Properties predicted by machine learning for known or invented materials (not calculations):

| Formula | Method | Remark | Result |
|---|---|---|---|
| InAs/In0.75Ga0.25P on GaAs(001) | ML-HSE06 + spin-orbit coupling | this method failed a lab check | barrier height for holes going from InAs to In0.75Ga0.25P 0.7 eV |
| interface of Ge0.46875Si0.53125 with Ge0.5625Si0.4375, strained to Ge (110) | ML-HSE06 + spin-orbit coupling | this method failed a lab check | barrier height for holes going from Si0.53125Ge0.46875 to Si0.4375Ge0.5625 0.0 eV |
| GaAs0.8125P0.1875/In0.125Al0.625Ga0.25As0.5Sb0.5 on In0.75Ga0.25P(110) | ML-HSE06 + spin-orbit coupling | this method failed a lab check | barrier height for holes going from GaAs0.8125P0.1875 to In0.125Al0.625Ga0.25As0.5Sb0.5 -0.3 eV |
| interface of GaSb0.1875As0.8125 with GaP0.3125As0.6875, strained to Si0.75Ge0.25 (001) | ML-HSE06 + spin-orbit coupling | this method failed a lab check | barrier height for holes going from GaAs0.8125Sb0.1875 to GaAs0.6875P0.3125 0.5 eV |
| Cd0.875Mg0.125Se0.25Te0.75/InSb on Hg0.3125Mg0.6875Te(001) | ML-HSE06 + spin-orbit coupling | this method failed a lab check | barrier height for holes going from Cd0.875Mg0.125Se0.25Te0.75 to InSb -0.9 eV |
| interface of InP0.9375As0.0625 with In0.9375Al0.0625P0.6875Sb0.3125, strained to InP (001) | ML-HSE06 + spin-orbit coupling | this method failed a lab check | barrier height for holes going from InAs0.0625P0.9375 to In0.9375Al0.0625P0.6875Sb0.3125 -0.7 eV |
| In0.0625Al0.125Ga0.8125N/Mg0.25Cd0.125Zn0.625O on AlN(0001) | ML-HSE06 + spin-orbit coupling | this method failed a lab check | barrier height for holes going from In0.0625Al0.125Ga0.8125N to Mg0.25Cd0.125Zn0.625O 0.1 eV |
| interface of ZnO with Ga0.25Al0.75N, strained to GaN (0001) | ML-HSE06 + spin-orbit coupling | this method failed a lab check | barrier height for holes going from ZnO to Al0.75Ga0.25N 0.5 eV |